Machine-learning estimates, not calculations

Within ML-estimated r²SCAN+rVV10, Pm-3m TbMg(100) on Pnnm NiSb2(010) is found to have a work of separation of 2.76 J/m².

Within ML-estimated r²SCAN+rVV10, Ta2B(101) [I4/mcm] with a LiPd(10-10) [P-6m2] overlayer is found to have a work of separation of 3.97 J/m².

F-43m GaAs(111)A on Amm2 La4O4Se3(100) was studied in ML-estimated r²SCAN+rVV10, where its work of separation equals 0.6 J/m².

Within ML-estimated r²SCAN+rVV10, NbC(100) [Fm-3m] with a MoTe2(001) [P2_1/m] overlayer is found to have a work of separation of 0.85 J/m².

CuCl(100) [F-43m] with a Cu3Au(100) [Pm-3m] overlayer was studied in ML-estimated r²SCAN+rVV10 (remark: this method failed a lab check: work of separation), where its work of separation equals 1.7 J/m².

P63/mmc Be(0001) on R-3 Pd20Te7(11-20) was studied in ML-estimated r²SCAN+rVV10, where its work of separation equals 2.7 J/m².

the δ-MoN-structured MoN(10−11)/Os(0001) interface was studied in ML-estimated r²SCAN+rVV10 (remark: this method has passed no lab check, and failed one on pairs that react), where its work of separation equals 4.61 J/m².

TiC(100) [Fm-3m] with a Cu3Sn(001) [Pmmn] overlayer was studied in ML-estimated r²SCAN+rVV10, where its work of separation equals 1.56 J/m².

Within ML-estimated r²SCAN+rVV10, Pd3Te2(010) [Cmcm] with a W2B(211) [I4/mcm] overlayer is found to have a work of separation of 3.33 J/m².

PbTi3O7(001) [P2_1/m] with a CuAl2(211) [I4/mcm] overlayer was studied in ML-estimated r²SCAN+rVV10 (remark: this method failed a lab check: work of separation), where its work of separation equals 1.34 J/m².

LuRh2(110) [Fd-3m] with a SmRh(110) [Pm-3m] overlayer was studied in ML-estimated r²SCAN+rVV10, where its work of separation equals 3.34 J/m².

Pt2Si(100) [I4/mmm] with a Ru(0001) [P6_3/mmc] overlayer was studied in ML-estimated r²SCAN+rVV10, where its work of separation equals 4.12 J/m².

Within ML-estimated r²SCAN+rVV10, Pnma ScAlO3(100) on Fm-3m Cs2SnCl6(110) is found to have a work of separation of 0.4 J/m².

W(110) [Im-3m] with a CoGe2(201) [Cmce] overlayer was studied in ML-estimated r²SCAN+rVV10, where its work of separation equals 4.14 J/m².

BiScO3(010) [Cc] with a Pt(100) [Fm-3m] overlayer was studied in ML-estimated r²SCAN+rVV10 (remark: this method failed a lab check: work of separation), where its work of separation equals 1.78 J/m².

Within ML-estimated r²SCAN+rVV10, Fm-3m NbN(100) on Fm-3m YSb(100) is found to have a work of separation of 1.14 J/m².

Cr3C(011) [Pnma] with a PtGe(011) [Pnma] overlayer was studied in ML-estimated r²SCAN+rVV10, where its work of separation equals 3.29 J/m².

Within ML-estimated r²SCAN+rVV10, Y2Si2O7(010) [C2/m] with a MgAu(100) [Pm-3m] overlayer (remark: this method failed a lab check: work of separation) is found to have a work of separation of 1.43 J/m².

Within ML-estimated r²SCAN+rVV10, Pm-3m ScPd3(111) on Fddd TiSi2(010) is found to have a work of separation of 3.32 J/m².

Within ML-estimated r²SCAN+rVV10, the GeO2(101) (rutile type)/La(001) interface (remark: this method failed a lab check: a work of adhesion's change between two substrates) is found to have a work of separation of 3.83 J/m².

Within ML-estimated r²SCAN+rVV10, Cu2HgSiTe4(103) [I-42m] with a Ti5Al2C3(0001) [R-3m] overlayer (remark: this method failed a lab check: work of separation) is found to have a work of separation of 3.02 J/m².

P-6m2 TaN(11-20) on Fm-3m Ar(100) was studied in ML-estimated r²SCAN+rVV10 (remark: this method failed a lab check: work of separation), where its work of separation equals 0.18 J/m².

Within ML-estimated r²SCAN+rVV10, Cmcm ZrGe2(010) on P42/nmc ZrO2(100) (remark: this method failed a lab check: work of separation) is found to have a work of separation of 1.51 J/m².

Within ML-estimated r²SCAN+rVV10, TiN(001) on RuO2(100) (rutile structure) (remark: this method has passed no lab check, and failed one on pairs that react) is found to have a work of separation of 2.57 J/m².